# Surrogate-model predictions (not calculations)

Q: What does ML-r2SCAN with HSE06 band edges give for the silicon(100)/TiNi2Ga interface, with segregated S (remark: this method failed a lab check)?
A: The electron barrier is 0.3 eV.

Task: estimate the ML-r2SCAN with HSE06 band edges result for the zinc sulfide (001)/La2Ni3 interface (remark: this method failed a lab check).
Answer: electron barrier 0.7 eV

Q: What does ML-r2SCAN with HSE06 band edges give for the O-terminated diamond(100)/cobalt aluminide interface (remark: this method failed a lab check)?
A: The electron barrier is 3.4 eV.

Q: What does ML-r2SCAN with HSE06 band edges give for the silicon(110)/TaPd2 interface, with segregated Zn (remark: this method failed a lab check)?
A: The electron barrier is 0.6 eV.

Task: estimate the ML-r2SCAN with HSE06 band edges result for the silicon(100)/AuZn interface, with segregated In (remark: this method failed a lab check).
Answer: electron barrier 0.7 eV

Q: What does ML-r2SCAN with HSE06 band edges give for the α-Ga2O3(0001)/Ti3Pt interface (remark: this method failed a lab check)?
A: The electron barrier is 0.0 eV.

Q: What does ML-r2SCAN with HSE06 band edges give for Y5Ge3 on GaAs(001) (remark: this method failed a lab check)?
A: The electron barrier is 0.3 eV.

Task: estimate the ML-r2SCAN with HSE06 band edges result for the diamond(110)/TiRu interface (remark: this method failed a lab check).
Answer: electron barrier 4.4 eV

Task: estimate the ML-r2SCAN with HSE06 band edges result for the silicon(100)/pentatungsten trisilicide interface, with segregated Ca (remark: this method failed a lab check).
Answer: electron barrier 0.3 eV

Q: What does ML-r2SCAN with HSE06 band edges give for ZrGe on β-Ga2O3(100) (remark: this method failed a lab check)?
A: The electron barrier is 0.2 eV.

Task: estimate the ML-r2SCAN with HSE06 band edges result for YSn3 on SiGe(110) (remark: this method failed a lab check).
Answer: electron barrier 0.7 eV

Task: estimate the ML-r2SCAN with HSE06 band edges result for the H-terminated diamond(100)/titanium trialuminide interface (remark: this method failed a lab check).
Answer: electron barrier 4.9 eV

Task: estimate the ML-r2SCAN with HSE06 band edges result for the cadmium telluride (001)/ruthenium aluminide interface (remark: this method failed a lab check).
Answer: electron barrier 0.5 eV

Q: What does ML-r2SCAN with HSE06 band edges give for the silicon(100)/Nb6C5 interface, with segregated Mg (remark: this method failed a lab check)?
A: The electron barrier is 0.3 eV.

Q: What does ML-r2SCAN with HSE06 band edges give for the aluminum nitride (0001)/YZn3 interface (remark: this method failed a lab check)?
A: The electron barrier is 2.5 eV.

Task: estimate the ML-r2SCAN with HSE06 band edges result for the zinc sulfide (001)/dimolybdenum boride interface (remark: this method failed a lab check).
Answer: electron barrier 1.2 eV

Task: estimate the ML-r2SCAN with HSE06 band edges result for the gallium antimonide (110)/PtIn2 interface (remark: this method failed a lab check).
Answer: electron barrier 0.4 eV

Q: What does ML-r2SCAN with HSE06 band edges give for TiCu on BAs(001) (remark: this method failed a lab check)?
A: The electron barrier is 1.0 eV.

Task: estimate the ML-r2SCAN with HSE06 band edges result for the 6H-SiC(000-1)/Ag3Sn interface (remark: this method failed a lab check).
Answer: electron barrier 2.4 eV

Task: estimate the ML-r2SCAN with HSE06 band edges result for the α-Ga2O3(0001)/MgAg interface (remark: this method failed a lab check).
Answer: electron barrier 0.1 eV

Task: estimate the ML-r2SCAN with HSE06 band edges result for Hf2Ga3 on ZnSe(001) (remark: this method failed a lab check).
Answer: electron barrier 1.1 eV

Task: estimate the ML-r2SCAN with HSE06 band edges result for the gallium arsenide (110)/ScRh interface (remark: this method failed a lab check).
Answer: electron barrier 0.4 eV

Q: What does ML-r2SCAN with HSE06 band edges give for the c-BN(110)/tantalum interface (remark: this method failed a lab check)?
A: The electron barrier is 3.1 eV.

Task: estimate the ML-r2SCAN with HSE06 band edges result for the SiGe(110)/TiNi2Ga interface (remark: this method failed a lab check).
Answer: electron barrier 0.5 eV

Task: estimate the ML-r2SCAN with HSE06 band edges result for the AlGaSb2(110)/Ir2Si interface (remark: this method failed a lab check).
Answer: electron barrier 0.4 eV

Q: What does ML-r2SCAN with HSE06 band edges give for the silicon(110)/nickel monoboride interface (remark: this method failed a lab check)?
A: The electron barrier is 0.6 eV.

Q: What does ML-r2SCAN with HSE06 band edges give for the silicon(111)/Hf5Sn3 interface, with segregated Sn (remark: this method failed a lab check)?
A: The electron barrier is 0.4 eV.

Q: What does ML-r2SCAN with HSE06 band edges give for Ti3SiC2 on diamond(110) (remark: this method failed a lab check)?
A: The electron barrier is 4.5 eV.

Task: estimate the ML-r2SCAN with HSE06 band edges result for the silicon(111)/Nb3Rh interface, with segregated Te (remark: this method failed a lab check).
Answer: electron barrier 0.3 eV

Q: What does ML-r2SCAN with HSE06 band edges give for ScRh on β-Ga2O3(100) (remark: this method failed a lab check)?
A: The electron barrier is 0.1 eV.

Task: estimate the ML-r2SCAN with HSE06 band edges result for TaCo2 on AlGaN2(0001) (remark: this method failed a lab check).
Answer: electron barrier 1.4 eV

Task: estimate the ML-r2SCAN with HSE06 band edges result for the SiGe(100)/Ca5Au3 interface (remark: this method failed a lab check).
Answer: electron barrier 0.4 eV